{"compound": "CoIn2MnO6", "space_group": "P21/c", "system": "absolute temperature 300 K", "method": "ML-r2SCAN+U", "percent 4-phonon contribution to τ⁻¹ of heat-carrying phonons": 11.3}
{"compound": "Fe9Nb2Sr", "space_group": "R-3m", "method": "ML-r²SCAN", "electronic DOS at the Fermi energy [per eV per atom]": 0.594}
{"compound": "FrNpS2", "space_group": "P63/mmc", "method": "ML-r2SCAN+rVV10", "formation energy with SOC [eV atom⁻¹]": -1.89}
{"compound": "AlPd2Rh5Sn6", "space_group": "Pn-3", "method": "ML-r²SCAN", "R at λ = 550 nm [%]": 52.4}